Machine-learning estimates, not calculations

ML-estimated r²SCAN+rVV10 gives monoclinic TiS3(001) covered by hexagonal Nb3S4(10-10) (remark: this method failed a lab check: work of separation) a work of separation (WoS) of 1.3 J m⁻².